Properties predicted by machine learning for known or invented materials (not calculations).

CaS2(001) [I4/mmm] with a face-centered cubic Pd(110) overlayer was studied in ML-r2SCAN+rVV10 (remark: this method failed a lab check), where its work of separation per unit area equals 2.63 J/m^2.
Within an ML model of a dielectric-dependent hybrid + spin-orbit coupling, KNbO3/SrZr0.5Sn0.5O3 grown on Sr0.5Pb0.5HfO3(001) (remark: this method failed a lab check) is found to have a conduction band offset of the second layer with respect to the first layer of 3.12 eV.
Within ML-HSE06 + spin-orbit coupling, GaAsSb (50% Sb)/In0.625Al0.375As0.5P0.5 grown on GaSb(001) (remark: this method failed a lab check) is found to have a conduction band offset of the second layer with respect to the first layer of 0.23 eV.
Within ML-RPBE, the Mn2Ge(310) surface in I4/mmm is found to have a RPBE adsorption energy of H of -0.41 eV.
Sc2InIrO8 in Cmmm was studied in ML-r²SCAN, where its formation energy from the elements equals -2.13 eV atom⁻¹.
Within ML-r2SCAN+rVV10, a-La0.71Ti0.16Al0.13O1.58 (remark: a learned potential made the glass) is found to have a ρ of 5.67 g/cc.
Within ML-r2SCAN with HSE06 band edges, the YB12–6H-SiC(0001) interface (remark: this method failed a lab check) is found to have an n-SBH of 0.92 eV.
ScGa on AlAs(001) was studied in ML-r2SCAN with HSE06 band edges (remark: this method failed a lab check), where its n-SBH equals 0.52 eV.
Within ML-r²SCAN, BiGd2O5 in C2 is found to have an average electron effective mass of 1.15 m₀.
Within ML-r2SCAN+rVV10, Pd(111) on Pd2Si(0001) (Fe2P structure) (remark: this method failed a lab check) is found to have an interface separation energy of 3.45 J/m^2.
Within ML-HSE, Co3Si4O10Cl2 in P-1 is found to have a predicted band-gap energy of 4.57 eV.
PtTl2F6 in I-43m was studied in ML-HSE, where its high-frequency dielectric constant ε_∞ equals 2.95.
Al0.75Ga0.25As0.9375P0.0625/AlGaAs (25% Al) grown on InP(001) was studied in ML-HSE06 + spin-orbit coupling (remark: this method failed a lab check), where its conduction band offset of the second layer with respect to the first layer equals -0.22 eV.
Within ML-r²SCAN, the BaGe6–GaN(0001) interface is found to have a γ_int of 1.13 J/m^2.
Within ML-r²SCAN, IrRhY2 in P4/mmm is found to have a shear modulus μ of 41.0 GPa.
a-Zn0.49Al0.25Zr0.26O1.39 was studied in ML-r²SCAN (remark: a learned potential made the glass), where its zero-frequency dielectric constant equals 14.9.
the Rh3La(10-11) surface in R-3m was studied in ML-r²SCAN, where its E_surf equals 1.64 J/m^2.
Within ML-r2SCAN+rVV10, amorphous silicon phosphorus oxynitride (P/(Si+P) = 0.19, N/(N+O) = 0.79) (remark: a learned potential made the glass) is found to have a ρ of 2.98 g/cc.
Within ML-r²SCAN, HfZr2PPt4Au2 in Pmmm is found to have a predicted band-gap energy of 0.00 eV.
Within ML-r²SCAN, a dilute S dopant in manganese in I-43m is found to have an impurity solution energy relative to its pure element of -0.59 eV.
Within ML-r²SCAN, ErSb on ZnTe(110) is found to have a γ_int of -0.08 J/m^2.
amorphous As23Se26Si5Te39S7 was studied in an ML model of a learned potential, where its ρ equals 4.66 g/cc.
Within ML-HSE, BaNaLuAgRhS5 in P-1 is found to have a predicted band-gap energy of 1.73 eV.
Within ML-HSE, the GaCsHP3O10(010) surface in P2/c (from the bulk band edges) is found to have an ionization potential (IP) of 8.70 eV.
Within ML-r²SCAN, Zr4Si3P in P-3m1 is found to have a ħω_p of 3.01 eV.
crystalline MoTa on amorphous Al2O3 was studied in ML-r²SCAN (remark: a learned potential made the glass; this method failed a lab check), where its effective work function (EWF) equals 4.15 eV.
Within ML-r²SCAN, Sr2ZnIn7 in P-4m2 is found to have a shear modulus μ of 16.0 GPa.
Within ML-r2SCAN+rVV10, BaCu2SnSeS3 in P1 is found to have a hole effective mass m_p* of 1.00 m₀.
Within ML-r²SCAN, the WB–β-Ga2O3(-201) interface is found to have a γ_int of 1.80 J/m^2.
LaScO3/Ca0.5Pb0.5Sn0.5Ti0.5O3 grown on BiSc0.25In0.75O3(001) was studied in an ML model of a dielectric-dependent hybrid + spin-orbit coupling (remark: this method failed a lab check), where its valence band offset of the first layer with respect to the second layer equals -0.91 eV.
Within ML-r2SCAN with HSE06 band edges, the Ta3Sn–InAlAs2(110) interface (remark: this method failed a lab check) is found to have an n-SBH of 0.52 eV.
The (110) surface of Sb3AsS6 in Cmc21 (from the bulk band edges) was studied in ML-r2SCAN+rVV10, where its ionization potential (IP) equals 5.92 eV.